* Ta2MnCo9 [P4/mmm]: ML-r²SCAN elastic modulus c66 142.4 GPa